Surrogate-model predictions

| compound | method | remark | work of separation [J m⁻²] |
|---|---|---|---|
| KrF2 (112)/ZnO2H2 (001) junction | ML-predicted r2SCAN+rVV10 | - | 0.6 |
| CuPd (110)/diamond-structured C (001) interface | ML-predicted r2SCAN+rVV10 | this method failed its lab check | 3.3 |
| Ir3Si (001)/In (101) junction | ML-predicted r2SCAN+rVV10 | - | 3.5 |
| YGe (001)/Ir (100) junction | ML-predicted r2SCAN+rVV10 | - | 4.1 |